Learned estimates of DFT results for real and hypothetical materials (not simulated directly).

Calculations on tetragonal LiSiBS4 (space group #82) (temperature: 300) with ML-r2SCAN yield a mean lattice thermal conductivity with one isotope of each element at 300 K by the Boltzmann equation in r2SCAN of 12 W/(m K).
Calculations on HfSe2(0001) covered by hexagonal NbN(10-10) with ML-r²SCAN+rVV10 (remark: this method failed a lab check) yield a work of separation of 0.3 J/m².
With ML-r²SCAN with hybrid band edges, we obtain for a 1L-WSe2 channel with a B0.9Sc0.1O1.29N0.14 dielectric (remark: a learned potential made the glass; this method failed a lab check) an electron barrier of 2.5 eV.
With ML-r2SCAN, we obtain for amorphous Co33Fe38Si21Ga8 (remark: a learned potential made the glass) a formation energy of -0.1 eV/atom.
Calculations on the (131) surface of NdCuGa2 (space group Cmcm) with ML-RPBE yield an adsorption energy of S by RPBE of -1.9 eV.
With ML-r²SCAN+rVV10, we obtain for melt-quenched amorphous Zr23.2Li7Hf6.6O63.2 (remark: a learned potential made the glass) a density of 6.0 g/cm³.
With ML-r²SCAN with HSE06 band edges, we obtain for the N_i defect in monoclinic K2UHfN4 (space group #10) (remark: further charges may be stable) a transition level above valence band (+1/0) of 0.8 eV.
Calculations on interstitial O in Y3Fe5O12 (space group Ia-3d) with ML-r²SCAN with HSE06 band edges (remark: further charges may be stable) yield a transition level above valence band (+1/0) of 0.8 eV.
Calculations on amorphous Si67Y33 oxynitride with 20% N with ML-r2SCAN (remark: a learned potential made the glass) yield a static dielectric constant of 10.
With ML-r²SCAN+rVV10 with HSE06 band edges, we obtain for Rh(001) on C(111) (diamond structure) an electron barrier of 4.0 eV.
Calculations on melt-quenched amorphous Si32.7Mg1.7O62.3N3.3 with ML-r²SCAN+rVV10 (remark: a learned potential made the glass) yield a formation energy of -2.8 eV/atom.
With ML-r²SCAN with HSE06's shift, we obtain for melt-quenched amorphous La22.4Hf6.9Sc6.9Al2.3O61.4 (remark: a learned potential made the glass; this method failed a lab check) an estimated Tauc gap of 5.3 eV.